cubic NaCl(100)/tetragonal AlInAs₂(001) [zincblende (100)] interface
functional: ML-r2SCAN+rVV10 with HSE06 band edges
valence band offset of NaCl with respect to AlInAs₂: -3.61 eV

tetragonal MgSiAs₂(101)/cubic Ge(100) interface, fit 2
functional: ML-r2SCAN+rVV10 with HSE06 band edges
valence band offset of MgSiAs₂ with respect to Ge: -0.93 eV

B1 NaI(100)/monoclinic BiVO₄(010) interface
functional: ML-r2SCAN+rVV10 with HSE06 band edges
valence band offset of NaI with respect to BiVO₄: 1.24 eV

cubic Mg₂Ge(111)/monoclinic ZrSe₃(001) interface
functional: ML-r2SCAN+rVV10 with HSE06 band edges
valence band offset of Mg₂Ge with respect to ZrSe₃: 0.53 eV

chalcopyrite CuInTe₂(110)/cuprite Cu₂O(110) interface, fit 3
functional: ML-r2SCAN+rVV10 with HSE06 band edges
valence band offset of CuInTe₂ with respect to Cu₂O: 0.52 eV

rhombohedral B₆P(101̄1)/rhombohedral CuGaO₂(011̄2) interface
functional: ML-r2SCAN+rVV10 with HSE06 band edges
valence band offset of B₆P with respect to CuGaO₂: -0.21 eV

orthorhombic K₂S₃(100)/cubic PbF₂(110) interface
functional: ML-r2SCAN+rVV10 with HSE06 band edges
valence band offset of K₂S₃ with respect to PbF₂: 2.45 eV

B1 LiF(100)/SiO₂(100) (I4̄2d) interface
functional: ML-r2SCAN+rVV10 with HSE06 band edges
valence band offset of LiF with respect to SiO₂: -0.69 eV

rhombohedral CaCN₂(112̄0)/orthorhombic AgCu₂PS₄(110) interface
functional: ML-r2SCAN+rVV10 with HSE06 band edges
valence band offset of CaCN₂ with respect to AgCu₂PS₄: -0.57 eV

cubic LiBr(100)/cubic AlSb(110) interface
functional: ML-r2SCAN+rVV10 with HSE06 band edges
valence band offset of LiBr with respect to AlSb: -3.18 eV

cubic SrF₂(111)/monoclinic Ba₂TiO₄(101̄) interface
functional: ML-r2SCAN+rVV10 with HSE06 band edges
valence band offset of SrF₂ with respect to Ba₂TiO₄: -2.85 eV

tetragonal Bi₂O₂Se(112)/trigonal Er₂O₂Se(0001) interface
functional: ML-r2SCAN+rVV10 with HSE06 band edges
remark: 4f levels left out
valence band offset of Bi₂O₂Se with respect to Er₂O₂Se: -0.41 eV